Estimates, from a fitted model

# ML-estimated work function [eV]; ML-estimated shear modulus [GPa]
C0.99B0.01: 5.01 494
K2WI6 [Fm-3m]: 4.49 5.8
YNi6: 4.42 70
ZrS0.95Se1.05: 5.30 24.8
La0.12Sr0.88B6: 2.90 117
Li0.75Y0.25Zn: 3.30 28.7
CsFe2P2: 1.55 35.6
Mn2Ga6Te3Se8: 4.99 19.8